Values estimated by a neural network (not calculations)

| Crystal | Method | Remark | Static k value |
|---|---|---|---|
| amorphous Si<sub>0.61</sub>La<sub>0.39</sub>O<sub>0.792</sub>N<sub>0.675</sub> | ML-r2SCAN | a learned potential made the glass | 15.4 |
| amorphous Si<sub>29</sub>Sb<sub>15</sub>Se<sub>56</sub> | ML-r2SCAN | a learned potential made the glass | 9.1 |
| amorphous Al<sub>0.8</sub>La<sub>0.16</sub>Si<sub>0.04</sub>O<sub>0.415</sub>N<sub>0.737</sub> | ML-r2SCAN | a learned potential made the glass | 13.2 |
| amorphous Y52Hf22Ti17Bi9 oxide | ML-r2SCAN | a learned potential made the glass | 21.2 |
| amorphous Ir42Al22Y20Ba16 oxide | ML-r2SCAN | a learned potential made the glass | 13.8 |
| amorphous 79.8ZrO<sub>2</sub>·16.6SnO<sub>2</sub>·3.6In<sub>2</sub>O<sub>3</sub> | ML-r2SCAN | a learned potential made the glass | 21.3 |
| amorphous Zn53Co25In22 oxide | ML-r2SCAN | a learned potential made the glass | 14.1 |
| amorphous As<sub>31</sub>Te<sub>10</sub>Se<sub>39</sub>S<sub>20</sub> | ML-r2SCAN | a learned potential made the glass | 11.8 |
| amorphous Si51Al49 oxynitride with 18% N | ML-r2SCAN | a learned potential made the glass | 6.78 |
| amorphous 67.5Al<sub>2</sub>O<sub>3</sub>·24.6SiO<sub>2</sub>·7.9P<sub>2</sub>O<sub>5</sub> | ML-r2SCAN | a learned potential made the glass | 7.12 |
| amorphous Sn42Zr36Si22 oxide | ML-r2SCAN | a learned potential made the glass | 14.0 |
| amorphous Si<sub>81</sub>N<sub>19</sub> (ρ = 2.321 g/cm³) | ML-r2SCAN | a learned potential made the glass | 15.4 |